At the ML-r²SCAN level, Sr6NiP5 in Cmmm shows an absorption of a small sphere in water (400 to 700 nm) of 12.6 μm²/μm³.
At the ML-r²SCAN level, NaLiCeTiAg2F12 in P21 shows a volume of 14.1 Å³/atom.
According to ML-r²SCAN, Ni2Si2Ti in I4/mmm has a rms Fermi velocity of 4.40 ×10⁵ m/s.
According to ML-r²SCAN, Al10Co6Ir9 in C2/m has a permittivity at 633 nm (ε2) of 20.0.
At the ML-r2SCAN shifted to the HSE06 gap level, NaMgSb in F-43m shows an efficiency of an ideal solar cell 0.5 μm thick by direct absorption of 18.5 %.
At the ML-r2SCAN+rVV10 level, Sb2Tb in Cmce shows a rms Fermi velocity of 9.2 ×10⁵ m/s.
At the ML-r²SCAN level, ClEuMnSb in P4/nmm shows a gap slope with pressure of -33 meV/GPa.
According to ML-r²SCAN, Y2IrSc in P4222 has an interband ε2 (5 eV) of 8.13.
According to ML-r2SCAN shifted to the HSE06 gap + spin-orbit coupling, GeI2La2 in P-3m1 has a refractive index at 589 nm (across c) of 2.13.
At the ML-r2SCAN+rVV10 and r2SCAN level, InAl2BiSb2 in I-4m2 shows a mean longitudinal polar phonon of 27.7 meV.
According to ML-r²SCAN, BNaO2 in R-3c (T = 300 K) has a heat capacity weighted anharmonic linewidth percent of frequency of 6.78.
At the ML-r2SCAN+rVV10 with HSE06 band edges level, N_S in PS3 in Cmcm (in the growth limit that most favours this defect) (remark: further charges may be stable) shows a formation energy with Fermi level at valence band top (charge -1) of 3.43 eV.
According to ML-r²SCAN, BiSc2SeO8 in Cmmm has a mean sound speed of 4.22 km/s.
According to ML-r²SCAN, Li10Mg3Pt5Zn2 in I41/amd has an absorption of a small sphere in water (400 to 700 nm) of 26.8 μm²/μm³.
At the ML-HSE06 + spin-orbit coupling level, the InGaP (In fraction 0.4375)/AlGaAs (Al fraction 0.25) heterojunction, pseudomorphic on GaAs0.75P0.25(001) shows an estimated first layer's gap of 2.05 eV.
At the ML-r2SCAN shifted to the HSE06 gap level, B4GeO7 in P-1 shows a refractive index at 589 nm of 1.72.